According to ML-r²SCAN, As2Hf2Ru3 (space group C2/m) has a ρλ product along the least favorable axis of 32 ×10⁻¹⁶ Ω m².
According to ML-r²SCAN, LaSn2Cu4 (space group I4/mmm) has a ρλ product along the least favorable axis of 20 ×10⁻¹⁶ Ω m².